Estimates for ideal, clean interfaces

Within surrogate r2SCAN+rVV10, a Co(100) (Fm-3m)/CuInS2(101) (I-42d) junction (remark: this method failed a lab check: work of separation) is found to have a work of separation of 2.26 J/m².
Within surrogate r2SCAN+rVV10, a Sr(10-10) (P63/mmc)/YB4(001) (P4/mbm) junction is found to have a work of separation of 3.48 J/m².
Within surrogate r2SCAN+rVV10, a TaSi2(0001) (P6422)/AgBr(111) (Fm-3m) junction (remark: this method failed a lab check: work of separation) is found to have a work of separation of 1.34 J/m².
Cmcm BaPd(010) on P6/mmm TaB2(10-12) was studied in surrogate r2SCAN+rVV10, where its work of separation equals 2.28 J/m².
Within surrogate r2SCAN+rVV10, a ScAs(100) (Fm-3m)/Al(111) (Fm-3m) junction is found to have a work of separation of 1.1 J/m².
a WN(10-10) (P-6m2)/Ti3Al(20-21) (P63/mmc) junction was studied in surrogate r2SCAN+rVV10, where its work of separation equals 4.34 J/m².
Within surrogate r2SCAN+rVV10, Sr(001) bonded to PdCoO2(01−11) (remark: this method has passed no lab check, and failed one on pairs that react) is found to have a work of separation of 2.84 J/m².
Within surrogate r2SCAN+rVV10, a Pd3Te2(110) (Cmcm)/Ba2NF(01-12) (R-3m) junction (remark: this method failed a lab check: work of separation) is found to have a work of separation of 1.15 J/m².